Surrogate-model predictions

{"formula": "cubic Pt(111) grown on hexagonal MoP(10-10)", "xc": "ML-predicted r2SCAN+rVV10", "work of separation [J/m²]": 4.08}
{"formula": "tetragonal PdHg(111) grown on hexagonal NbN(10-10)", "xc": "ML-predicted r2SCAN+rVV10", "work of separation [J/m²]": 1.57}
{"formula": "I4/mmm ZrH2(101) on Pm-3m ThRh3(111)", "xc": "ML-predicted r2SCAN+rVV10", "work of separation [J/m²]": 2.88}
{"formula": "Cu(001) on Mo2C(101) (ζ-Fe2N structure)", "xc": "ML-predicted r2SCAN+rVV10", "remark": "this method has passed no lab check, and failed one on pairs that react", "work of separation [J/m²]": 3.23}
{"formula": "cubic RuAl(110) grown on cubic TiC(100)", "xc": "ML-predicted r2SCAN+rVV10", "work of separation [J/m²]": 3.48}
{"formula": "P-43m Cu3VS4(110) on R-3c NdAlO3(11-20)", "xc": "ML-predicted r2SCAN+rVV10", "work of separation [J/m²]": 0.96}
{"formula": "hexagonal YCuO2(11-22) grown on orthorhombic PtGeSe(010)", "xc": "ML-predicted r2SCAN+rVV10", "work of separation [J/m²]": 0.92}
{"formula": "hexagonal ZrB2(10-11) grown on hexagonal Os(10-10)", "xc": "ML-predicted r2SCAN+rVV10", "work of separation [J/m²]": 4.64}
{"formula": "cubic YPt3(100) grown on W(110) [Im-3m]", "xc": "ML-predicted r2SCAN+rVV10", "work of separation [J/m²]": 5.21}
{"formula": "orthorhombic ZrPtGe(001) grown on monoclinic GeS2(001)", "xc": "ML-predicted r2SCAN+rVV10", "remark": "this method failed a lab check: work of separation", "work of separation [J/m²]": 1.05}
{"formula": "Ta(110) on wolframite-type MgWO4(010)", "xc": "ML-predicted r2SCAN+rVV10", "remark": "this method failed a lab check: a work of adhesion's change between two substrates", "work of separation [J/m²]": 1.69}
{"formula": "tetragonal ZrO2(101) grown on trigonal MgO2H2(0001)", "xc": "ML-predicted r2SCAN+rVV10", "work of separation [J/m²]": 0.52}
{"formula": "cubic HoHg(110) grown on cubic RbF(100)", "xc": "ML-predicted r2SCAN+rVV10", "remark": "this method failed a lab check: work of separation", "work of separation [J/m²]": 0.57}
{"formula": "orthorhombic Mo2C(101) grown on rhombohedral Ba3V2O8(01-15)", "xc": "ML-predicted r2SCAN+rVV10", "remark": "this method failed a lab check: work of separation", "work of separation [J/m²]": 1.59}
{"formula": "hexagonal YGa2(11-20) grown on hexagonal CaAgAs(10-10)", "xc": "ML-predicted r2SCAN+rVV10", "remark": "this method failed a lab check: work of separation", "work of separation [J/m²]": 2.31}
{"formula": "Im-3m Ta(111) on Fm-3m Mg2Sn(111)", "xc": "ML-predicted r2SCAN+rVV10", "remark": "this method failed a lab check: work of separation", "work of separation [J/m²]": 3.05}